Crystal	Symmetry	Case	Method	Remark	Result
CaHf0.25Sn0.75O3/SrSnO3 on Sr0.5Ca0.5ZrO3(001)	-	-	an ML model of a dielectric-dependent hybrid+SOC	this method failed a lab check	electron barrier from the first layer into the second -1.12 eV
Na₃In₄Te₄	Immm, No. 71	-	ML-r2SCAN	-	estimated band gap 0.00 eV
Cu3Ti(PO4)4	Pm	-	ML-r2SCAN+U+rVV10	-	estimated band gap 0.19 eV
Ba₃Ge₇H₈N₄O₅	P312, No. 149	-	ML-r2SCAN+rVV10	-	estimated band gap 2.71 eV
CuInSb₂S₅	Cmc2₁, No. 36	V_Sb⁰, Sb-rich limit	ML-r2SCAN+rVV10	-	formation energy 1.63 eV
MgInAuSe3S	P1	-	ML-r2SCAN and r2SCAN+rVV10	-	static dielectric constant 10.7
SrCu₄Al₈	I4/mmm, No. 139	-	ML-r2SCAN	-	phonon-limited resistivity at 300 K 11.5 μΩ cm
PbZr₀.₅Sn₀.₅O₃/PbSnO₃ heterojunction grown on LaLuO₃(001)	-	-	an ML model of a dielectric-dependent hybrid+SOC	this method failed a lab check	hole barrier from the first layer into the second 0.09 eV
ZnCo₆Pd₅RhAu(010)	Cmcm, No. 63	-	ML-r2SCAN	-	surface energy 1.37 J/m²
K₂ScSi₄O₁₀F	I4/m, No. 87	-	ML-r2SCAN	without LO-TO splitting	highest zone-center phonon 1159 cm⁻¹
Ra₃SrNb₂O₉	P3̄m1, No. 164	-	ML-r2SCAN	without LO-TO splitting	highest zone-center phonon 798 cm⁻¹
Ag2HgGeSe4	I-4	Tl on Se's site, in the growth that favours it most	ML-r2SCAN with HSE06 band edges	further charges may be stable	formation energy with Fermi level in mid gap 1.35 eV
CaSn(PO₄)₂	C2/m, No. 12	V_O⁰, O-rich limit	ML-r2SCAN	-	formation energy 4.18 eV
Cs4NaLiAl2F12	Cm	-	ML-HSE06	-	electronic permittivity 2.08
Al₂O₃–crystalline TaTiN₂ interface, with 7 O/nm² at the interface	-	-	ML-r2SCAN	a learned potential made the glass; this method failed a lab check	effective work function 5.69 eV
Ba₂CaBr₆	P2₁/c, No. 14	-	ML-r2SCAN+U+rVV10	-	hole mass 3.9 m_e